ML estimates for known or invented materials:

Q: What does ML-r2SCAN+rVV10 give for Bi and Mg on each other's sites in Sc3MgBi5 [P63/mcm] (charge: 0)?
A: The energy required to interchange two atoms on nearby lattice sites is 1.14 eV.

Task: estimate the ML-r2SCAN+rVV10 result for amorphous Ge10Si7Se83 (at.%) (remark: a learned potential made the glass).
Answer: energy of formation ΔEf -0.11 eV atom⁻¹

Q: What does ML-DFT (r2SCAN) give for an Ag1 N8 Na7 O8 Si8(11-3) slab [P1] (from the bulk band edges)?
A: The valence band maximum below the vacuum level is 4.64 eV.

Q: What does ML-DFT (r2SCAN) give for a dilute Ir solute in Pd [Fm-3m]?
A: The E_sol relative to the pure solute element is 0.46 eV.